Machine-learning estimates, not calculations

| Formula | Symmetry | System | Method | Remark | Result |
|---|---|---|---|---|---|
| ferroelectric orthorhombic HfO₂ | - | cadmium–tungsten defect pair (Cd_Hf–W_Hf) | estimated HSE06 | shallow levels aren't counted | (0/+) CTL above the VBM 0.86 eV |
| zinc-blende ZnSe | F-43m | carbon–tin defect pair (C_Zn–Sn_Zn) | ML-estimated HSE06 | shallow levels aren't counted | (2+/4+) CTL above the VBM 0.48 eV |